Q: What does ML-r2SCAN with HSE06 band edges give for a Mo-for-vanadium substitution in Sr8Zr7VO24 in P-1 (remark: further charges may be stable)?
A: The (0/+1) defect level above the top of the valence band is 2.37 eV.

Task: estimate the ML-r²SCAN result for La–Ti–Hf–Zr–O glass (17.4 at.% La, 10.5 at.% Ti, 6.2 at.% Hf, 2.2 at.% Zr and 63.8 at.% O) (remark: a learned potential made the glass).
Answer: total dielectric constant (electronic + ionic) 23.7

Task: estimate the ML-HSE06 + spin-orbit coupling result for the interface of InGaSb (In fraction 0.6875) with AlGaSb (Al fraction 0.375), strained to In0.25Al0.75Sb (001) (remark: this method failed a lab check).
Answer: electron barrier from In0.6875Ga0.3125Sb into Al0.375Ga0.625Sb 0.44 eV

Q: What does an ML model of a dielectric-dependent hybrid + spin-orbit coupling give for β-Al0.75Ga1.25O3/β-Al1.5In0.25Ga0.25O3 on β-Al0.25Ga1.75O3(001) (remark: this method failed a lab check)?
A: The hole barrier from β-Al0.75Ga1.25O3 into β-Al1.5In0.25Ga0.25O3 is 0.23 eV.

Task: estimate the ML-r²SCAN result for La4Pd2Au5 in P2/m.
Answer: formation energy -0.85 eV atom⁻¹

Task: estimate the ML-r2SCAN+rVV10 result for Si–La–O–N glass (33.1 at.% Si, 6.3 at.% La, 30.3 at.% O and 30.3 at.% N) (remark: a learned potential made the glass).
Answer: modulus of elasticity in tension 134 GPa

Task: estimate the ML-r²SCAN result for PbAsO3 in Cm.
Answer: CBM effective mass 0.81 mₑ

Task: estimate the ML-HSE result for O on P's site in BP in F-43m (remark: further charges may be stable).
Answer: (0/+1) defect level above the top of the valence band 0.47 eV

Task: estimate the ML-r²SCAN result for W3Zr in contact with a-ZrO2 (remark: a learned potential made the glass).
Answer: unrelaxed W_sep 3.57 J/m²

Q: What does ML-r²SCAN give for La in dilute solid solution in Sn (elemental tin) in I4_1/amd?
A: The ΔH_sol (elemental solute reference) is -1.61 eV.

Task: estimate the ML-r²SCAN result for the Al–Sn antisite pair in Sn5Al6 in Immm (charge: 0).
Answer: site-exchange energy for two neighboring atoms 0.21 eV

Q: What does ML-HSE06 on a learned potential's paths give for S vacancy diffusion in Ra2FeTaS6 in P2_1/c (ion charge: -2, path: the easiest)?
A: The migration barrier is 0.79 eV.

Q: What does ML-r2SCAN+rVV10 with HSE06 band edges give for the Au(110)/monolayer PdS2 junction (remark: this method failed a lab check)?
A: The φ_Bn is 0.51 eV.

Q: What does ML-r2SCAN+rVV10 give for a bilayer of VSi2Cl2 (remark: this method failed a lab check)?
A: The energy per unit area required to separate the layers is 0.251 J/m².

Q: What does ML-r²SCAN give for ThGa2Ir in Cmcm?
A: The free-carrier plasma frequency is 3.95 eV.

Q: What does ML-HSE06 + spin-orbit coupling give for GaAs0.875Sb0.125/In0.3125Ga0.6875As on GaP(110) (remark: this method failed a lab check)?
A: The electron barrier from GaAs0.875Sb0.125 into In0.3125Ga0.6875As is -0.18 eV.